These calculated values have been blurred a little, so none is exact

approximate HSE06 gives F on O's site next to Si on Hf's site in HfO2 (Pca21) a binding energy E<sub>b</sub> for F<sub>O</sub> (q = +1) + Si<sub>Hf</sub> (q = -2) ⇌ (F<sub>O</sub>–Si<sub>Hf</sub>) (q = -1) (energy released on pairing) of 0.81 eV.